Machine-learning estimates, not calculations

Re (0001)/ZrO2 (001) (baddeleyite structure) by ML-estimated r²SCAN+rVV10 (remark: this method failed a lab check: a work of adhesion's change between two substrates) → ideal work of separation (W_sep) 1.68 J m⁻²
film of SnO2 (110) on Rb2HgO2 (001) by ML-estimated r²SCAN+rVV10 → separation work 0.46 J m⁻²
film of HfIr3 (111) on ScSi (001) by ML-estimated r²SCAN+rVV10 → separation work 4.1 J m⁻²
film of SnO2 (110) on SbI3 (10-11) by ML-estimated r²SCAN+rVV10 → separation work 0.61 J m⁻²
P21/c Pd7Se2(001) on Pnma SrSnO3(001) by ML-estimated r²SCAN+rVV10 (remark: this method failed a lab check: work of separation) → separation work 1.3 J m⁻²
film of Cu3Au (100) on Ta2AlC (0001) by ML-estimated r²SCAN+rVV10 → separation work 4.85 J m⁻²
film of Sc5Si3 (0001) on NiGe (101) by ML-estimated r²SCAN+rVV10 → separation work 3.23 J m⁻²
film of HfB2 (11-20) on MgPd (110) by ML-estimated r²SCAN+rVV10 → separation work 2.98 J m⁻²
film of PdTe (10-10) on Ba2ZnSb2 (010) by ML-estimated r²SCAN+rVV10 (remark: this method failed a lab check: work of separation) → separation work 0.71 J m⁻²
film of Ti6O (0001) on β-Co (111) by ML-estimated r²SCAN+rVV10 → separation work 5.24 J m⁻²
film of ZrC (100) on ZnAl2S4 (100) by ML-estimated r²SCAN+rVV10 (remark: this method failed a lab check: work of separation) → separation work 0.61 J m⁻²
TiN (001)/Ti-terminated Ti2SC (0001) (211 MAX structure) by ML-estimated r²SCAN+rVV10 (remark: this method has passed no lab check, and failed one on pairs that react) → ideal work of separation (W_sep) 2.83 J m⁻²
film of Sb (0001) on Ba2PbO4 (110) by ML-estimated r²SCAN+rVV10 (remark: this method failed a lab check: work of separation) → separation work 0.64 J m⁻²
film of Ag (100) on TlInTe2 (110) by ML-estimated r²SCAN+rVV10 (remark: this method failed a lab check: work of separation) → separation work 1.14 J m⁻²
Pm-3m NdZn(110) on I4/mmm WSi2(001) by ML-estimated r²SCAN+rVV10 → separation work 2.95 J m⁻²
film of InGaAs2 (001) [zincblende (100)] on cubic CuI (100) by ML-estimated r²SCAN+rVV10 → separation work 1.09 J m⁻²
film of CrO2 (100) on PtAl (110) by ML-estimated r²SCAN+rVV10 → separation work 2.27 J m⁻²
film of TaGe2 (10-10) on Cu15Si4 (110) by ML-estimated r²SCAN+rVV10 → separation work 3.2 J m⁻²
film of TbZn (111) on Li3PO4 (100) by ML-estimated r²SCAN+rVV10 (remark: this method failed a lab check: work of separation) → separation work 0.91 J m⁻²
P63/mmc Zr2InN(0001) on C2/m TaAs2(10-1) by ML-estimated r²SCAN+rVV10 → separation work 3.36 J m⁻²
film of ZrAl3 (101) on GaAs (110) by ML-estimated r²SCAN+rVV10 (remark: this method failed a lab check: work of separation) → separation work 1.77 J m⁻²
Pnma CoB(210) on Fm-3m Au(110) by ML-estimated r²SCAN+rVV10 → separation work 2.7 J m⁻²
film of Ir2Si (001) on ErAs (100) by ML-estimated r²SCAN+rVV10 → separation work 2.47 J m⁻²
film of Cd (10-10) on LaCrO3 (100) by ML-estimated r²SCAN+rVV10 (remark: this method failed a lab check: work of separation) → separation work 0.9 J m⁻²